- MgCdTeSe [R3m], F on Te's site, in the growth that favours it most: ML-r2SCAN+rVV10 with HSE06 band edges (remark: further charges may be stable) formation energy (E<sub>F</sub> = E<sub>g</sub>/2) 1.71 eV
- monoclinic ScSe<sub>2</sub> [C2/m, No. 12], point defect N<sub>Se</sub>, optimal growth conditions for forming the defect: ML-r2SCAN with HSE06 band edges (remark: further charges may be stable) formation energy (E<sub>F</sub> = E<sub>g</sub>/2) 2.63 eV